Formula; Space group; Theory; Index of refraction along c at a wavelength of 589 nm
orthorhombic MoCr11O36; Pmmm; ML-r2SCAN shifted to the HSE06 gap; 2.52
rhombohedral BaPtB2O6; R-3; ML-r2SCAN shifted to the HSE06 gap; 1.88
orthorhombic Tl2GeTe3; Cmc21; ML-r2SCAN shifted to the HSE06 gap; 4.14
rhombohedral AgSrSeCl; R-3m; ML-r2SCAN+rVV10 shifted to the HSE06 gap; 2.31
tetragonal Li2CsSbTe4; I-42m; ML-r2SCAN+rVV10 shifted to the HSE06 gap; 3.00
tetragonal K3TeF5; I4/mcm; ML-r2SCAN+U+rVV10 shifted to the HSE06 gap; 1.60
GdSc15O24; R-3; ML-r2SCAN shifted to the HSE06 gap; 2.00
tetragonal AuNaRb2Br6; I4/mmm; ML-r2SCAN+rVV10 shifted to the HSE06 gap; 2.22